* In3Ca/amorphous ZrO2, interfacial oxygen 4.5 nm⁻²: ML-r²SCAN (remark: a learned potential made the glass) work of adhesion Wad for rigid separation 3.02 J m-2
* crystalline W3YN4/amorphous HfSiO4, interfacial oxygen 2 nm⁻²: ML-r²SCAN (remark: a learned potential made the glass) work of adhesion Wad for rigid separation 1.97 J m-2